{"formula": "zirconium disilicide (001) [Cmcm]/hafnium silicate (101) [I4₁/amd] stack, coincidence cell 3", "xc": "ML-r2SCAN+rVV10 with HSE06 band edges", "remark": "this method failed a lab check", "hole barrier height [eV]": 3.99}
{"formula": "LiPd (101̄1) [P6̄m2]/zinc thioaluminate (100) [Fd3̄m] stack", "xc": "ML-r2SCAN+rVV10 with HSE06 band edges", "remark": "this method failed a lab check", "hole barrier height [eV]": 2.56}
{"formula": "tantalum (110) [Im3̄m]/sodium sulfide (111) [Fm3̄m] stack", "xc": "ML-r2SCAN+rVV10 with HSE06 band edges", "remark": "this method failed a lab check", "hole barrier height [eV]": 3.25}
{"formula": "trinickel diselenide (011̄2) [R32]/beryllium sulfide (110) [F4̄3m] stack", "xc": "ML-r2SCAN+rVV10 with HSE06 band edges", "remark": "this method failed a lab check", "hole barrier height [eV]": 2.30}
{"formula": "P63/mmc Ti(10-11) on R-3m Sr3V2O8(0001)", "xc": "ML-r2SCAN+rVV10 with HSE06 band edges", "remark": "this method failed a lab check", "hole barrier height [eV]": 4.82}
{"formula": "P63/mmc C(0001) on I41/a CaZnF4(001)", "xc": "ML-r2SCAN+rVV10 with HSE06 band edges", "remark": "this method failed a lab check", "hole barrier height [eV]": 5.96}
{"formula": "dysprosium dihydride (111) [Fm3̄m]/barium magnesium fluoride (010) [Cmc2₁] stack", "xc": "ML-r2SCAN+rVV10 with HSE06 band edges", "remark": "this method failed a lab check; 4f levels left out", "hole barrier height [eV]": 8.04}
{"formula": "yttrium antimonide (100) [Fm3̄m]/copper zinc germanium selenide (001) [I4̄2m] stack", "xc": "ML-r2SCAN+rVV10 with HSE06 band edges", "remark": "this method failed a lab check", "hole barrier height [eV]": 0.55}
{"formula": "gold (110) [Fm3̄m]/gadolinium tantalate (001) [P2/c] stack", "xc": "ML-r2SCAN+rVV10 with HSE06 band edges", "remark": "this method failed a lab check; 4f levels left out", "hole barrier height [eV]": 3.90}
{"formula": "Mo₃B₂ (201) [P4/mbm]/beryllium sulfide (110) [F4̄3m] stack", "xc": "ML-r2SCAN+rVV10 with HSE06 band edges", "remark": "this method failed a lab check", "hole barrier height [eV]": 2.55}
{"formula": "Pnma NiGe(001) on F-43m ZnTe(100)", "xc": "ML-r2SCAN+rVV10 with HSE06 band edges", "remark": "this method failed a lab check", "hole barrier height [eV]": 0.69}
{"formula": "chromium tetraboride (100) [Pnnm]/barium tungstate (101) [I4₁/a] stack", "xc": "ML-r2SCAN+rVV10 with HSE06 band edges", "remark": "this method failed a lab check", "hole barrier height [eV]": 5.02}
{"formula": "lanthanum hexaboride (111) [Pm3̄m]/AgCu₂PS₄ (110) [Pmn2₁] stack", "xc": "ML-r2SCAN+rVV10 with HSE06 band edges", "remark": "this method failed a lab check", "hole barrier height [eV]": 1.31}
{"formula": "hafnium (101̄0) [P6₃/mmc]/CaCd₂As₂ (0001) [P3̄m1] stack", "xc": "ML-r2SCAN+rVV10 with HSE06 band edges", "remark": "this method failed a lab check", "hole barrier height [eV]": 0.63}
{"formula": "titanium diboride (101̄2) [P6/mmm]/magnesium oxide (100) [Fm3̄m] stack, coincidence cell 2", "xc": "ML-r2SCAN+rVV10 with HSE06 band edges", "remark": "this method failed a lab check", "hole barrier height [eV]": 4.25}
{"formula": "Nb₂B₃ (010) [Cmcm]/scandium tantalate (110) [P2/c] stack", "xc": "ML-r2SCAN+rVV10 with HSE06 band edges", "remark": "this method failed a lab check", "hole barrier height [eV]": 4.44}
{"formula": "TaNi₂ (001) [I4/mmm]/indium nitride (112̄0) [P6₃mc] stack", "xc": "ML-r2SCAN+rVV10 with HSE06 band edges", "remark": "this method failed a lab check", "hole barrier height [eV]": 1.46}
{"formula": "cesium (110) [Im3̄m]/Y₃TaO₇ (110) [C222₁] stack, coincidence cell 2", "xc": "ML-r2SCAN+rVV10 with HSE06 band edges", "remark": "this method failed a lab check", "hole barrier height [eV]": 4.68}
{"formula": "iridium (100) [Fm3̄m]/boron arsenide (110) [F4̄3m] stack", "xc": "ML-r2SCAN+rVV10 with HSE06 band edges", "remark": "this method failed a lab check", "hole barrier height [eV]": 0.46}
{"formula": "Ru₅Si₃ (100) [Pbam]/CuBSe₂ (101) [I4̄2d] stack", "xc": "ML-r2SCAN+rVV10 with HSE06 band edges", "remark": "this method failed a lab check", "hole barrier height [eV]": 0.67}
{"formula": "molybdenum (110) [Im3̄m]/Cu₂CdSnTe₄ (001) [I4̄2m] stack", "xc": "ML-r2SCAN+rVV10 with HSE06 band edges", "remark": "this method failed a lab check", "hole barrier height [eV]": 0.16}
{"formula": "Fm-3m Ni(100) on Amm2 La4O4Se3(100)", "xc": "ML-r2SCAN+rVV10 with HSE06 band edges", "remark": "this method failed a lab check", "hole barrier height [eV]": 1.46}
{"formula": "indium bismuthide (001) [P4/nmm]/Sr₃SiO (010) [Pnma] stack", "xc": "ML-r2SCAN+rVV10 with HSE06 band edges", "remark": "this method failed a lab check", "hole barrier height [eV]": -0.08}
{"formula": "titanium aluminide (101) [P4/mmm]/hafnium triselenide (001) [P2₁/m] stack", "xc": "ML-r2SCAN+rVV10 with HSE06 band edges", "remark": "this method failed a lab check", "hole barrier height [eV]": 0.89}